orthorhombic CsInWO4ICl (space group Cmce) by ML-r²SCAN → Tr(κ_L)/3 of the isotopically pure material at 300 K (BTE, r2SCAN functional) 0.6 W m⁻¹ K⁻¹
cubic Ca3Bi2Ge3O12 (space group Ia-3d) by ML-r²SCAN → Tr(κ_L)/3 of the isotopically pure material at 300 K (BTE, r2SCAN functional) 1.6 W m⁻¹ K⁻¹
rhombohedral PbCsSeI (space group R3m), temperature: 300 by ML-r2SCAN+rVV10 → Tr(κ_L)/3 of the isotopically pure material at 300 K (BTE, r2SCAN functional) 0.6 W m⁻¹ K⁻¹
tetragonal Zn2GeS4 (space group I-42m) by ML-r2SCAN+rVV10 → Tr(κ_L)/3 of the isotopically pure material at 300 K (BTE, r2SCAN functional) 13 W m⁻¹ K⁻¹
monoclinic Li2ZnGeO4 (space group Pc), temperature: 300 K by ML-r²SCAN → isotope-pure lattice thermal conductivity (LTC) 15 W m⁻¹ K⁻¹
orthorhombic SrCaSnSb2 (space group Cmc2_1), temperature: 300 K by ML-r2SCAN+rVV10 → isotope-pure lattice thermal conductivity (LTC) 0.8 W m⁻¹ K⁻¹
Ga2Te2Se (space group Cc), temperature: 300 by ML-r2SCAN+rVV10 → Tr(κ_L)/3 of the isotopically pure material at 300 K (BTE, r2SCAN functional) 3.2 W m⁻¹ K⁻¹
Cs2BaPaSe4 (space group P2/m), at 300 K by ML-r2SCAN+rVV10 → isotope-pure lattice thermal conductivity (LTC) 1.5 W m⁻¹ K⁻¹
orthorhombic K3Zn2Ge2Sb3P2 (space group I2_12_12_1) by ML-r²SCAN → Tr(κ_L)/3 of the isotopically pure material at 300 K (BTE, r2SCAN functional) 0.9 W m⁻¹ K⁻¹
monoclinic Zn2ThF8 (space group C2/m), temperature: 300 K by ML-r²SCAN → isotope-pure lattice thermal conductivity (LTC) 2.2 W m⁻¹ K⁻¹
trigonal Sm2O2S (space group P-3m1), temperature: 300 K by ML-r²SCAN → isotope-pure lattice thermal conductivity (LTC) 15 W m⁻¹ K⁻¹
NbAl3CrP3O16 (space group Cmcm), at 300 K by ML-r2SCAN+U → isotope-pure lattice thermal conductivity (LTC) 14 W m⁻¹ K⁻¹
monoclinic Bi6Pb8S17 (space group P2_1/c) by ML-r2SCAN+rVV10 → Tr(κ_L)/3 of the isotopically pure material at 300 K (BTE, r2SCAN functional) 0.7 W m⁻¹ K⁻¹
monoclinic CsIn(TeO3)BrCl (space group P2_1/c), temperature: 300 by ML-r²SCAN → Tr(κ_L)/3 of the isotopically pure material at 300 K (BTE, r2SCAN functional) 0.5 W m⁻¹ K⁻¹
monoclinic Ag5BPBr4F7 (space group P2_1), temperature: 300 K by ML-r²SCAN → isotope-pure lattice thermal conductivity (LTC) 0.31 W m⁻¹ K⁻¹
Sn2SiO6 (space group P42/mnm), temperature: 300 by ML-r²SCAN → Tr(κ_L)/3 of the isotopically pure material at 300 K (BTE, r2SCAN functional) 24 W m⁻¹ K⁻¹
triclinic AlIn2Ga2BSb6 (space group P1) by ML-r²SCAN → Tr(κ_L)/3 of the isotopically pure material at 300 K (BTE, r2SCAN functional) 12 W m⁻¹ K⁻¹
hexagonal Li2BaSiO4 (space group P6_3cm), temperature: 300 K by ML-r²SCAN → isotope-pure lattice thermal conductivity (LTC) 1.7 W m⁻¹ K⁻¹
MgSeO4 (space group Cmcm), at 300 K by ML-r2SCAN+U → isotope-pure lattice thermal conductivity (LTC) 9 W m⁻¹ K⁻¹
cubic CuCo4InS8 (space group F-43m), temperature: 300 K by ML-r²SCAN → isotope-pure lattice thermal conductivity (LTC) 14 W m⁻¹ K⁻¹
Zn4LaBiTa2O12 (space group P2221), temperature: 300 by ML-r²SCAN → Tr(κ_L)/3 of the isotopically pure material at 300 K (BTE, r2SCAN functional) 1.6 W m⁻¹ K⁻¹
orthorhombic Na3Fe5CuO10 (space group Imm2), temperature: 300 K by ML-r²SCAN → isotope-pure lattice thermal conductivity (LTC) 4 W m⁻¹ K⁻¹
trigonal Na7In3Ge4Te2Se10 (space group P-3m1) by ML-r2SCAN+rVV10 → Tr(κ_L)/3 of the isotopically pure material at 300 K (BTE, r2SCAN functional) 1.2 W m⁻¹ K⁻¹
cubic Mn4P6N12O (space group I-43m), temperature: 300 K by ML-r²SCAN → isotope-pure lattice thermal conductivity (LTC) 28 W m⁻¹ K⁻¹